Surrogate-model predictions

When a pair made of Zn-site Y and Zn-site Sn in ZnO (zinc oxide) is calculated with ML-estimated DFT-HSE06 (remark: shallow levels aren't counted), the transition level above valence band (+3/+2) is 1.95 eV.
When a pair made of O-site P and Sn-site Mg in rutile tin dioxide is calculated with ML-estimated DFT-HSE06, the binding energy (positive if they attract) (Fermi level at mid-gap) is 4.33 eV.
When Cu on Hf's site next to Mg on Hf's site in HfO2 in Pca21 is calculated with ML-predicted DFT-HSE06, the binding energy (positive if they attract) (Fermi level at the conduction band's bottom) is -0.66 eV.
We ran ML-DFT-HSE06 on a pair made of Ga-site Ta and N-site S in GaN (gallium nitride) and found that its binding energy (positive if they attract) (Fermi level at the valence band's top) is -1.27 eV.
We ran estimated DFT-HSE06 on a pair made of P-site Te and In-site C in InP (indium phosphide) (remark: shallow levels aren't counted) and found that its transition level above valence band (+2/0) is 0.75 eV.
When a pair made of the Cu interstitial and Ga-site Sr in beta-gallium(III) oxide in C2/m, No. 12 is calculated with ML-predicted DFT-HSE06 (remark: shallow levels aren't counted), the transition level above valence band (+1/0) is 2.28 eV.
When a pair made of the C interstitial and Si-site Ag in low quartz (silica) is calculated with ML-predicted DFT-HSE06 (remark: shallow levels aren't counted), the transition level below conduction band (0/-1) is 4.71 eV.
We ran estimated DFT-r2SCAN on P interstitial migration in tetragonal STO (+1 charge state) and found that its migration barrier is 1.34 eV.
When La on Al's site next to interstitial vanadium (V, which isn't a vacancy) in α-Al2O3 in R-3c is calculated with ML-estimated DFT-HSE06, the binding energy (positive if they attract) (La_Al(0) + vanadium_i(+1) → La_Al–vanadium_i(+1)) is 0.4 eV.
When Ge-vacancy-assisted migration of Ge-site Mg in Ge (germanium) (+2 charge state) is calculated with ML-DFT-r2SCAN, the migration barrier is 1.27 eV.
When a pair made of the vanadium interstitial and Si-site As in 4H-silicon carbide in P6_3mc, No. 186 is calculated with estimated DFT-HSE06, the binding energy (positive if they attract) (As_Si(+1) + vanadium_i(+1) → As_Si–vanadium_i(+2)) is -0.25 eV.
We ran estimated DFT-HSE06 on Ge interstitial migration in garnet YAG (+2 charge state) and found that its migration barrier is 0.83 eV.
When a pair made of In-site Mo and In-site Lu in c-indium(III) oxide is calculated with ML-predicted DFT-HSE06, the binding energy (positive if they attract) (Fermi level at the conduction band's bottom) is 0.05 eV.
We ran surrogate DFT-HSE06 on a pair made of the Be interstitial and Zn-site In in ZnSe (zinc selenide) (remark: shallow levels aren't counted) and found that its transition level above valence band (+3/+1) is 1.51 eV.
When In on Si's site next to Mg on Si's site in diamond cubic Si in Fd-3m is calculated with estimated DFT-HSE06, the binding energy (positive if they attract) (Fermi level at the valence band's top) is 1.64 eV.
We ran surrogate DFT-HSE06 on a pair made of the Na interstitial and substitutional S in diamond (carbon) and found that its binding energy (positive if they attract) (S_C(+2) + Na_i(+1) → S_C–Na_i(+3)) is -2.32 eV.
We ran ML-DFT-HSE06 on Hf interstitial migration in tetragonal tin monoxide (+1 charge state) and found that its migration barrier is 1.38 eV.
We ran estimated DFT-HSE06 on a pair made of O-site S and O-site P in sinoite (disilicon dinitride oxide) (remark: shallow levels aren't counted) and found that its transition level above valence band (+1/0) is 1.55 eV.
When Mn migration by the vacancy mechanism in Y2O3 in Ia-3 (bixbyite, on Y's site, paired with a vacancy of Y, charge -3) is calculated with surrogate DFT-r2SCAN, the migration barrier is 2.3 eV.
When a pair made of a Si-on-N antisite defect and Si-site Li in beta-silicon nitride in P6_3/m, No. 176 is calculated with surrogate DFT-HSE06 (remark: shallow levels aren't counted), the transition level above valence band (+2/+1) is 1.78 eV.
When Ge on Zn's site next to a vacancy of O in InGaZnO4 in P2/m (an ordered alloy) is calculated with surrogate DFT-HSE06, the binding energy (positive if they attract) (Ge_Zn(+2) + v_O(+2) → Ge_Zn–v_O(+4)) is -1.39 eV.
We ran ML-predicted DFT-HSE06 on a pair made of a Mg monovacancy and Mg-site Ba in MgO (magnesium oxide) (remark: shallow levels aren't counted) and found that its transition level below conduction band (0/-1) is 5.14 eV.
We ran ML-predicted DFT-HSE06 on a pair made of Al-site Ti and Al-site Sr in rhombohedral LAO in R-3c, No. 167 and found that its binding energy (positive if they attract) (Sr_Al(-1) + Ti_Al(0) → Sr_Al–Ti_Al(-1)) is 0.06 eV.
We ran ML-predicted DFT-HSE06 on a pair made of the K interstitial and Cd-site Ta in CdTe (cadmium telluride) and found that its binding energy (positive if they attract) (Ta_Cd(+1) + K_i(+1) → Ta_Cd–K_i(+2)) is -0.24 eV.
When a pair made of B-site Si and B-site Ag in hexagonal boron nitride is calculated with surrogate DFT-HSE06, the binding energy (positive if they attract) (Ag_B(-2) + Si_B(-1) → Ag_B–Si_B(-3)) is -0.05 eV.
We ran ML-predicted DFT-HSE06 on a pair made of Ti-site W and Ti-site Lu in anatase titanium dioxide in I4_1/amd, No. 141 and found that its binding energy (positive if they attract) (Lu_Ti(0) + W_Ti(+2) → Lu_Ti–W_Ti(+2)) is 0.06 eV.
When Be interstitial migration in zinc blende ZnS (+2 charge state) is calculated with estimated DFT-r2SCAN, the migration barrier is 0.85 eV.
When Al on Hf's site next to interstitial Mn in HfSiO4 in I41/amd is calculated with surrogate DFT-HSE06 (remark: shallow levels aren't counted), the transition level above valence band (+2/+1) is 2.26 eV.
When a pair made of Be-site Y and Be-site Sr in α-beryllium oxide is calculated with ML-estimated DFT-HSE06 (remark: shallow levels aren't counted), the transition level above valence band (+2/+1) is 0.54 eV.
When a pair made of Sc-site Zr and O-site C in C-type scandia is calculated with surrogate DFT-HSE06 (remark: shallow levels aren't counted), the transition level above valence band (+1/0) is 2.89 eV.
We ran ML-DFT-HSE06 on Lu on Ga's site next to Si on In's site in CuAu-I ordered InGaAs2 in P-4m2 (an ordered alloy) and found that its binding energy (positive if they attract) (Lu_Ga(0) + Si_In(+1) → Lu_Ga–Si_In(+1)) is 0.14 eV.
When Re interstitial migration in AlN (aluminum nitride) (+3 charge state) is calculated with estimated DFT-r2SCAN, the migration barrier is 2.37 eV.